Estimated by a model fitted to DFT

We ran ML-predicted HSE06 on Fe at an interstitial site adjacent to Sn on the Ga sublattice in β-Ga2O3 (C2/m) and found that its binding energy of the pair in charge state +3 is -0.87 eV.
We ran ML-predicted HSE06 on Ga_O–V_O pair, q = -1 in La2O3 (P-3m1) (hexagonal) and found that its energy barrier for diffusion (excluding formation) is 2.55 eV.
When Re occupying one Zn site as a nearest neighbour of one Ga atom in place of a host Zn atom in wurtzite ZnO (P63mc) is calculated with surrogate HSE06, the stabilization energy of the pair in Ga_Zn(+1) + Re_Zn(+1) → Ga_Zn–Re_Zn(+2) is -0.48 eV.
We ran surrogate HSE06 on the nearest-neighbour configuration of Ag substituting for Hf and B substituting for Zr in Hf0.5Zr0.5O2 in hafnia's polar orthorhombic form, with Hf and Zr in alternate (001) planes (remark: shallow levels aren't counted) and found that its ε(0/-1) above the valence band maximum is 1.03 eV.
When Ru replacing a Si atom paired with interstitial Na in silicon is calculated with surrogate HSE06, the fixed-charge binding energy for Ru_Si(0) + Na_i(+1) → Ru_Si–Na_i(+1) is 0.34 eV.
We ran ML-predicted HSE06 on B at a site normally held by W with the Se monovacancy as its nearest neighbour in bulk 2H-WSe2 and found that its binding energy evaluated at the conduction band's bottom is 0.13 eV.
When the interstitial Pt atom [0] in crystalline InGaZnO4, with Ga and Zn ordered in rows is calculated with ML-predicted r2SCAN, the energy barrier for diffusion (excluding formation) is 1.29 eV.
We ran ML-predicted r2SCAN on the Ba interstitial in the +2 charge state in fluorite CaF2 and found that its migration energy is 2.44 eV.
When N on C's site next to interstitial Co in 4H-SiC (P63mc) is calculated with surrogate HSE06, the neutral binding energy is 1.07 eV.
When mobile interstitial S [+2] in CdTe (F-43m) (zinc-blende) is calculated with ML-estimated r2SCAN, the activation energy for migration is 0.89 eV.
We ran ML-HSE06 on interstitial F next to an extra, interstitial Ga atom in wurtzite GaN and found that its complex binding energy for total charge +2 is 2.25 eV.
When a complex of the C-on-B substitution and Ga substituting for B at nearest-neighbour separation in bulk hexagonal BN is calculated with ML-estimated HSE06, the binding energy associated with C_B(+1) + Ga_B(0) → C_B–Ga_B(+1) is 0.42 eV.
When Ca migration by the interstitial mechanism in LiTaO3 (R3c) (rhombohedral, charge +2) is calculated with ML-HSE06, the activation energy for migration is 2.08 eV.
We ran estimated HSE06 on the Cd_Hf-Co_i pair in o-HfO2 (Pca21) (remark: shallow levels aren't counted) and found that its transition level below conduction band (+3/+1) is 5.56 eV.
When the Ca_Al-In_Al complex in α-Al2O3 is calculated with estimated HSE06, the Fermi-level-dependent binding energy at the conduction band's bottom is -0.46 eV.
We ran ML-HSE06 on interstitial Br atoms with charge +1 in Cu2O (Pn-3m) (cuprite) and found that its activation energy for migration is 0.5 eV.